Crystal & Symmetry & Functional & Formation enthalpy [eV/atom] \\
\hline
AlGaSe3S2 & P1 & ML-r2SCAN+rVV10 & -0.7 \\
Ba2AgAu & P21/m & ML-DFT (r2SCAN) & -0.5 \\
LiUO3Cl & Imma & ML-r2SCAN+rVV10 & -2.9 \\
NaAlGe7P2 & P21/m & ML-hybrid DFT (HSE06) & -0.2 \\
Cu2GePd3S4O & P21/m & ML-r2SCAN+rVV10 & -0.5 \\
LaOsRuGe2 & P-4m2 & ML-DFT (r2SCAN) & -0.6 \\
BaZr(AsO4)2 & C2/m & ML-r2SCANh & -2.4 \\
GeTaO(PO4) & P-1 & ML-r2SCAN+U & -2.4 \\
Ca5Ge2Te & I4/mcm & ML-DFT (r2SCAN) & -1.0 \\
Sc6PbS5 & C2/m & ML-DFT (PBEsol) & -1.7 \\
Mg3ZnN2F2 & Imm2 & ML-r2SCAN+rVV10 & -1.9 \\
Be2Al17Zn3Cu12Si9 & P-1 & ML-DFT (r2SCAN) & -0.1 \\
CsK(AlF4)2 & R-3m & ML-DFT (r2SCAN) & -3.7 \\
ScEr9Bi2Pt2Sn7Ge3O42 & P-3m1 & ML-DFT (r2SCAN) & -2.5 \\
Cs3ZrTe9Pd19 & R-3 & ML-r2SCAN+rVV10 & -0.5 \\
Mg2HfCa3I14 & P1 & ML-hybrid DFT (HSE06) & -1.4 \\